Estimates for ideal, clean interfaces

## LiF(100) [Fm-3m] with a TaN(10-10) [P-6m2] overlayer
ML-predicted r2SCAN+rVV10 results
remark: this method failed a lab check: work of separation
work of separation: 1.01 J/m²

## Fm-3m CaO(100) on I-42d AgGaSe2(103)
ML-predicted r2SCAN+rVV10 results
work of separation: 0.53 J/m²

## Bi(0001) [R-3m] with a Pt3Te4(0001) [R-3m] overlayer
ML-predicted r2SCAN+rVV10 results
work of separation: 0.45 J/m²

## ZnF2(101) [P42/mnm] with a BaSb2O6(11-20) [P-31m] overlayer
ML-predicted r2SCAN+rVV10 results
work of separation: 1.15 J/m²

## P4/mmm TiAl(001) on F-43m ZnSe(110)
ML-predicted r2SCAN+rVV10 results
remark: this method failed a lab check: work of separation
work of separation: 2.67 J/m²

## NiSi2(110) [Fm-3m] with a Sr2Ru3O10(10-1) [C2/m] overlayer
ML-predicted r2SCAN+rVV10 results
work of separation: 2.94 J/m²

## CaZn2P2(0001) [P-3m1] with a TaVO5(010) [Pnma] overlayer
ML-predicted r2SCAN+rVV10 results
work of separation: 0.58 J/m²

## Fm-3m Ba2MgWO6(110) on Imma MgB7(010)
ML-predicted r2SCAN+rVV10 results
work of separation: 2.29 J/m²

## CuBr(100) [F-43m] with a SnO(001) [P4/nmm] overlayer
ML-predicted r2SCAN+rVV10 results
work of separation: 0.63 J/m²

## CaCd2P2(0001) [P-3m1] with a BiVO4(010) [C2/c] overlayer
ML-predicted r2SCAN+rVV10 results
work of separation: 0.76 J/m²

## ZrSe3(001) [P21/m] with a ScAuSn(110) [F-43m] overlayer
ML-predicted r2SCAN+rVV10 results
work of separation: 1.21 J/m²

## Rb2P3(001) [Fmmm] with a MnPt(101) [P4/mmm] overlayer
ML-predicted r2SCAN+rVV10 results
remark: this method failed a lab check: work of separation
work of separation: 0.54 J/m²

## RuO2(100) [P42/mnm] with a LaNi2(111) [Fd-3m] overlayer
ML-predicted r2SCAN+rVV10 results
work of separation: 3.62 J/m²

## HfTe5(010) [Cmcm] with a NbSi2(0001) [P6222] overlayer
ML-predicted r2SCAN+rVV10 results
work of separation: 0.96 J/m²

## Zr(0001) on a GaPO4(01−12) (berlinite type) substrate
ML-predicted r2SCAN+rVV10 results
remark: this method failed a lab check: a work of adhesion's change between two substrates
work of separation: 2.51 J/m²

## Cu2ZnSnS4(100) [I-4] with a TmTl(100) [Pm-3m] overlayer
ML-predicted r2SCAN+rVV10 results
remark: this method failed a lab check: work of separation
work of separation: 3.31 J/m²

## Pnma Pd3B(001) on R-3m Y2C(10-14)
ML-predicted r2SCAN+rVV10 results
work of separation: 2.94 J/m²

## Ce(111) on Li2O(110) (antifluorite structure)
ML-predicted r2SCAN+rVV10 results
remark: this method failed a lab check: a work of adhesion's change between two substrates
work of separation: 1.37 J/m²

## Fd-3m LiZn(111) on Pm-3m YZn(111)
ML-predicted r2SCAN+rVV10 results
work of separation: 1.79 J/m²

## Pt2Ge3(100) [Pnma] with a HfSi(001) [Pnma] overlayer
ML-predicted r2SCAN+rVV10 results
work of separation: 2.89 J/m²

## SrMg2Sb2(10-11) [P-3m1] with a BeSiN2(100) [Pna21] overlayer
ML-predicted r2SCAN+rVV10 results
work of separation: 1.18 J/m²

## Pmmn Cu3Al(100) on Fm-3m Ag(110)
ML-predicted r2SCAN+rVV10 results
work of separation: 2.3 J/m²

## V2MoO8(010) [Cmm2] with an YSi2(11-20) [P6/mmm] overlayer
ML-predicted r2SCAN+rVV10 results
remark: this method failed a lab check: work of separation
work of separation: 2.5 J/m²

## Ta(111) [Im-3m] with a TaRu(101) [P4/mmm] overlayer
ML-predicted r2SCAN+rVV10 results
work of separation: 4.42 J/m²

## ScSi(010) [Cmcm] with a Ti2O3(11-20) [R-3c] overlayer
ML-predicted r2SCAN+rVV10 results
work of separation: 1.52 J/m²

## SrCaGe(001) [Pnma] with a B13C2(0001) [R-3m] overlayer
ML-predicted r2SCAN+rVV10 results
remark: this method failed a lab check: work of separation
work of separation: 1.91 J/m²

## NdAlO3(0001) [R-3c] with a MgF2(101) [P42/mnm] overlayer
ML-predicted r2SCAN+rVV10 results
work of separation: 1.52 J/m²

## Pd2B(101) [Pnnm] with a TaIr3(110) [Pm-3m] overlayer
ML-predicted r2SCAN+rVV10 results
work of separation: 4.56 J/m²

## Fm-3m TiN(100) on R-3m MoB2(10-14)
ML-predicted r2SCAN+rVV10 results
work of separation: 2.29 J/m²

## BaPbO3(001) [Imma] with a SrCl2(110) [Fm-3m] overlayer
ML-predicted r2SCAN+rVV10 results
work of separation: 0.71 J/m²

## SrNbO3(101) [Pnma] with a WC(10-10) [P-6m2] overlayer
ML-predicted r2SCAN+rVV10 results
work of separation: 3.26 J/m²

## GaN(100) [F-43m] with a MoP2(010) [Cmc21] overlayer
ML-predicted r2SCAN+rVV10 results
remark: this method failed a lab check: work of separation
work of separation: 2.66 J/m²